These calculated values have been blurred a little, so none is exact

{"compound": "HfO2", "space_group": "P21/c", "system": "Ru migration by the interstitial mechanism, monoclinic, charge +1, unpaired electrons: 1", "method": "approximate r²SCAN", "2D migration barrier in the (1 0 0) plane [eV]": 3.07}